Estimates, from a fitted model

Columns: ML-estimated coefficient of thermal expansion [10⁻⁶/K]; ML-estimated melting temperature [kelvin]; ML-estimated mean atomic volume [Å³/atom]; ML-estimated Debye temperature Θ_D [kelvin]; ML-estimated total thermal conductivity [W/(m K)]
orthorhombic Sr2Ga6O11 (Pnnm, No. 58) is 8.7 1824 13.01 438 3.51
KLi3O2 is 24.4 1228 11.55 578 4.67
SrCu3O6 (Cmmm) is 11.6 1364 12.70 357 5.2
Pd0.95Rh0.05 is 12.0 1720 14.83 279 57
Rb2F is 44.7 663 38.4 123 16.3
Lu3GaO6 is 9.2 2393 12.84 404 5.1
Nb2RhC is 6.8 2167 13.72 392 16.6
Ba3Be9N8 is 9.3 1802 11.89 550 6.2